Rough figures, taken from calculations and perturbed at random

Calculations on S on C's site next to Si on C's site in 4H-SiC with approximate HSE06 yield a E(+1/0) − E_VBM of 2.44 eV.
With approximate HSE06, we obtain for a Si atom occupying a C site paired with a Sn atom occupying a C site in diamond a E(+2/+1) − E_VBM of 1.1 eV.
With approximate HSE06, we obtain for the As_Si-V_Ge pair in SiGe, ordered as zinc blende (the real alloy is random) (remark: As_Si–v_Ge(0) can rearrange into a lower defect; As_Si–v_Ge(-1) can rearrange into a lower defect) a location of ε(0/-1) above the valence band edge of 0.34 eV.
With approximate HSE06, we obtain for S on the O site in quartz-type GeO2 (remark: the host may rearrange around S_O(+2)) a transition level for +2/+1 relative to the VBM of 1.15 eV.
Calculations on C on O's site next to In on Hf's site in m-HfO2 with approximate HSE06 (remark: the host may rearrange around C_O–In_Hf(+2)) yield a position of the +3/+2 level above the VBM of 3.12 eV.
Calculations on the F_i defect and one H atom in an interstitial position on neighbouring sites in alpha-quartz SiO2 with approximate HSE06 yield a ε(+1/0) − E_V of 0.14 eV.
With approximate HSE06, we obtain for the Mg_Hf-W_Hf pair in HfZrO4 (Pc) (an ordered alloy) a ε(-1/-2) above the valence band maximum of 3.6 eV.
With approximate HSE06, we obtain for the Sc_Al substitutional defect paired with substitutional Sc on the Al site at nearest-neighbour distance in wurtzite AlN a position of the 0/-1 level above the VBM of 5.6 eV.
With approximate HSE06, we obtain for a nearest-neighbor pair of a Mg_Ti substitution and F at an O site in tetragonal SrTiO3 (remark: sensitive to the host's soft mode; the perfect host can distort, which the reference lacks; the host may rearrange around F_O–Mg_Ti(+1)) a ε(+1/-1) − E_V of 0.68 eV.
With approximate HSE06, we obtain for the 1NN complex of Si at a site normally held by B with one S atom in place of a host N atom in cubic BN a (+2/+1) level measured from the valence band maximum of 4.59 eV.
Calculations on N replacing an O atom beside Cl replacing an O atom in monoclinic ZrO2 (P21/c) with approximate HSE06 (remark: Cl_O–N_O(+6) may not be converged; Cl_O–N_O(+5) may not be converged) yield a +6/+5 ionization level above the VBM of 0.79 eV.
With approximate HSE06, we obtain for substitutional Al on the Ga site in the first coordination shell of substitutional N on the O site in β-Ga2O3 (C2/m) (remark: Al_Ga–N_O(+5) may not be converged; Al_Ga–N_O(+4) has rearranged away from the named sites; the host may rearrange around Al_Ga–N_O(+4); the host may rearrange around Al_Ga–N_O(+5)) a ε(+5/+4) − E_V of 0.98 eV.